| crystal | symmetry | theory | surface energy [J/m²] |
|---|---|---|---|
| Cu4GaTe5 (10-14) | R3m, no. 160 | ML-r2SCAN+rVV10 | 0.48 |